The numbers that follow are not calculations or measurements: all are machine-learned estimates of what the specified method would give. Some random noise has been added.

What does estimated r2SCAN give for the film-substrate work of separation (including relaxation, with the impurity remaining on the surface where it is more stable) of the Pt(001)-on-WO3(010) (monoclinic tungsten trioxide structure) interface carrying C at a coverage of 0.62 ML (remark: not checked against measurements)? about 0.15 J/m2.
For the relaxed interfacial work of separation for the Cu(001)/aluminium diboride-type MgB2(10-11) stack with 12.4 Zr atoms per square nanometre between the layers (remark: not checked against measurements), the estimated r2SCAN value is about 3.3 J/m².
Note that the estimated r2SCAN+rVV10 relaxed work of separation (impurity left on the energetically preferred surface) for Ag(001) on ζ-Fe2N-type W2C(111) with C at a dose of 1.4e15 cm^-2 between them (remark: this method has passed no lab check, and failed one on pairs that react) is 1.4 J/m2.
Within the estimated r2SCAN+rVV10 approximation, the work of separation (relaxed separated slabs minus the joined interface, per unit area, with the impurity on its preferred side) for bixbyite-type Sc2O3(110) coated with Zr(0001), with 2.2e14 atoms/cm² of B at the boundary (remark: this method failed a lab check: a work of adhesion's change between two substrates) takes the value 2.0 J/m².
Evaluating the relaxed work of adhesion for Ta(110) deposited over O impurities at 7.6e14 cm⁻² on HfO2(001) (baddeleyite structure) (remark: not checked against measurements) with estimated r2SCAN gives 1.9 J/m2.
